Approximate values: calculated results with some random noise added.

Evaluating the charge-state transition level (0/−2) referenced to the VBM for Al on Si's site next to P on Si's site in ZrSiO4 (I41/amd) with approximate r2SCAN meta-GGA gives 5.0 eV.
Note on V$_{O}$ in baddeleyite (zirconia): charge-state transition level (+1/0) referenced to the VBM with approximate PBE0 is about 4.6 eV.
In this work, the binding energy (> 0 is attractive) for Sc$_{Zr}$′ + V$_{O}^{×}$ ⇌ (Sc$_{Zr}$-V$_{O}$)′ for the Sc$_{Zr}$-V$_{O}$ associate in monoclinic zirconia (P2$_1$/c) at the approximate PBE0 level is about 0.1 eV.
For B for Si in plane 3 (site 2, with 4 Si as neighbours) at a contact of amorphous Ti0.50Si0.50 on Si, sample 22, the approximate HSE06 (VASP, unrelaxed) energy of segregation from the bulk is about -0.58 eV.
